Neural-network predictions (not simulated directly).

We ran ML-DFT-r2SCAN on amorphous germanium-silicon-selenium (6 at.% Ge, 31 at.% Si and 63 at.% Se) (remark: a learned potential made the glass) and found that its static dielectric constant is 6.67.

When the neutral sulfur vacancy in trigonal K2Be3HgAs2S2 (No. 164) (S-rich) is calculated with ML-DFT-r2SCAN, the formation energy is 4.54 eV.

When the CuAl(11-2) (C2/m)/MoB(001) (I4_1/amd) interface is calculated with ML-r2SCAN+rVV10 (remark: this method failed a lab check), the work of separation is 3.34 J/m².

When K2In2Se3 (P21/c) is calculated with ML-HSE06+D3, the formation energy is -0.99 eV per atom.

We ran ML-r2SCAN with HSE06's shift on amorphous Nb50Ti44Ta6 oxide (remark: a learned potential made the glass; this method failed a lab check) and found that its estimated Tauc gap is 4.09 eV.

We ran ML-DFT-r2SCAN on crystalline V3Ru deposited on amorphous Al2O3 (remark: a learned potential made the glass) and found that its unrelaxed work of separation is 2.98 J/m².

We ran ML-r2SCAN on a learned potential's paths on carbon vacancy hopping in cubic AlSc3C4 (No. 221) (path: the easiest) and found that its migration barrier is 1.56 eV.

We ran ML-r2SCAN with HSE06 band edges on NbRh3 on BeTe(001) (remark: this method failed a lab check) and found that its electron barrier is 2.13 eV.

We ran ML-DFT-HSE06 on amorphous gallium-silicon-arsenic-sulfur (10 at.% Ga, 7 at.% Si, 18 at.% As and 65 at.% S) (remark: a learned potential made the glass) and found that its estimated gap without tail states is 2.67 eV.

When amorphous Ni60La27Si9W4 oxide is calculated with ML-r2SCAN+rVV10 (remark: a learned potential made the glass), the density is 5.79 g/cm³.

When orthorhombic CsSrP (No. 62) is calculated with ML-DFT-r2SCAN, the electronic permittivity by r2SCAN is 5.54.

We ran ML-DFT-r2SCAN on monoclinic Rb5Tc2O6 (No. 15) and found that its estimated band gap is 0.45 eV.

We ran ML-DFT-HSE06 on the (100) face of orthorhombic Mg2Be3HgS6 (No. 33) (from the bulk band edges) and found that its ionization potential is 6.82 eV.

When cubic MgZrRhAl (No. 216) is calculated with ML-DFT-r2SCAN, the static dielectric constant is 36.8.

We ran ML-DFT-r2SCAN on Y10Cd3Fe3CoRu (R-3) and found that its bulk modulus is 58 GPa.

When C2/c Y2GeO5(20-1) on Pnnm InS(100) is calculated with ML-r2SCAN+rVV10 with HSE06 band edges, the valence offset (film less substrate) is -1.52 eV.